Machine-learning estimates, not calculations

ML-HSE06 gives Se at a site normally held by N and N at an interstitial site side by side in wurtzite GaN a binding energy with pair and constituents neutral of 0.97 eV. surrogate HSE06 predicts that the Re_Si-V_Si pair in charge state +2 in SiC (3C) has a long-range migration barrier of 5.67 eV. surrogate HSE06 predicts that a complex of substitutional B on the Ti site and Ag occupying one Ti site at nearest-neighbour separation in rutile TiO2 has a binding energy for Ag_Ti(-1) + B_Ti(-1) → Ag_Ti–B_Ti(-2) of 0.61 eV. ML-estimated HSE06 gives the F_O-S_O complex in cubic In2O3 (remark: shallow levels aren't counted) a location of ε(+7/+5) above the valence band edge of 0.46 eV. surrogate HSE06 gives the S_N-Ti_Si complex in β-Si3N4 a pair binding energy at total charge -2 of 0.43 eV. ML-estimated HSE06 predicts that a complex of gallium substituting for fluorine and titanium at a calcium site in fluorite CaF2 has a binding energy (attraction positive) for Ga_F(+2) + Ti_Ca(+2) → Ga_F–Ti_Ca(+4) of 0.13 eV. estimated HSE06 gives P on Ga's site next to Ti on Ga's site in beta-Ga2O3 an energy lowering upon pairing, P_Ga(+2) + Ti_Ga(+1) → P_Ga–Ti_Ga(+3) of -0.5 eV. estimated HSE06 gives a C_La substitution next to a Sr atom occupying a La site in hexagonal La2O3 (P-3m1) (remark: shallow levels aren't counted) a ε(+3/+2) above the valence band maximum of 0.45 eV.